Predictions of a model fitted to DFT for materials that may not exist (not calculations).

melt-quenched amorphous 60.2SnO2–15.1Ga2O3–19.3ZnO–5.4In2O3 (mol%) was studied in ML-r2SCAN+rVV10 (remark: a learned potential made the glass), where its Young's modulus equals 123 GPa.
A (10-1) slab of gadolinium yttrium oxide GdY3O6 (C2/c) (from the bulk band edges) was studied in ML-HSE06, where its ionization potential equals 6.22 eV.
Within ML-r2SCAN, the lithium calcium chloride LiCaCl3 (P321) is found to have an electronic permittivity by r2SCAN of 2.71.
Sr2B2S5 (P4_12_12) was studied in ML-r2SCAN, where its hole mass equals 2.14 m_e.
the zinc cadmium telluride ZnCd7Te8 (F-43m) was studied in ML-r2SCAN+rVV10, where its mean linear thermal expansion at 300 K equals 5.2 ppm/K.
Within ML-r2SCAN, a BeSn gate on Al2O3 (remark: a learned potential made the glass; this method failed a lab check) is found to have an effective work function of 3.88 eV.
A (010) slab of titanium copper nitride Ti4CuN2 (Cmcm) was studied in an ML model of the study of adsorption in HSE06 (starting from r2SCAN's structures), where its adsorption energy of H by HSE06 equals -1.09 eV.
Within ML-r2SCAN, Ni5Rh6Zn (Immm) is found to have a shear modulus of 97 GPa.
Within ML-r2SCAN+rVV10, melt-quenched amorphous Ge53S25Te22 (remark: a learned potential made the glass) is found to have a density of 4.68 g/cm³.
Zr5Si3Sn2S15 (R-3) was studied in ML-r2SCAN+rVV10 and HSE06, where its static permittivity equals 21.2.
Within ML-r2SCAN, half-Heusler ZrPtSn is found to have a bulk modulus of 147 GPa.
Within ML-r2SCAN, the magnesium gold germanide MgAu6Ge (P4/mmm) is found to have an estimated band gap of 0.00 eV.
a film of VAu2 on ZnO (0001) was studied in ML-r2SCAN with HSE06 band edges (remark: this method failed a lab check), where its electron barrier equals -0.59 eV.
Within ML-r2SCAN+U, neutral Vac_{Co} in barium cobalt oxide Ba8Co8O23 (I4mm) (Co-rich growth conditions) is found to have a defect formation energy of 4.32 eV.
Within ML-r2SCAN+rVV10, Na (110) in contact with Ta2O5 (100) (remark: this method failed a lab check) is found to have a work of separation of 0.94 J/m².
Within ML-r2SCAN with HSE06 band edges, a film of La3In on InP (001) (remark: this method failed a lab check) is found to have an electron barrier of -0.05 eV.
Cl_{O} in silver gold oxide AgAuO2 (P2_1/c) was studied in ML-HSE06 (remark: further charges may be stable), where its transition level above valence band (0/-1) equals 1.53 eV.
Tl solute in Ag at 600 K was studied in ML-r2SCAN, where its free energy of segregation to grain boundaries equals -0.24 eV.
Within ML-r2SCAN+rVV10, amorphous Zr43Hf35La22 oxide (remark: a learned potential made the glass) is found to have a formation energy of -3.73 eV/atom.
Within ML-r2SCAN+rVV10 with HSE06 band edges, Fm-3m CaO(100) on F-43m ZnSe(100), fit 2 is found to have a valence offset (film less substrate) of -1.49 eV.
monolayer ZrNCl on Re(0001) was studied in ML-r2SCAN+rVV10, where its unrelaxed work of separation equals 0.45 J/m².
Neutral Vac_{Ge} in tantalum iron germanide TaFe6Ge6 (P6/mmm) (Ge-rich growth conditions) was studied in ML-r2SCAN, where its defect formation energy equals 0.97 eV.
Within ML-r2SCAN, the barium calcium tungsten nitride BaCa2WN4 (Pmn2_1) is found to have a hole mass of 2.91 m_e.
Within ML-HSEsol, CdAlSbS (R3m) is found to have a static permittivity of 10.0.